Surrogate-model predictions

Formula, System, Functional, Remark, Transition level (4-/5-) above Ev [eV]
ferroelectric orthorhombic HfO₂, O-site vacancy next to an interstitial Cu atom (V_O–Cuᵢ), ML-estimated HSE06, shallow levels aren't counted, 6.07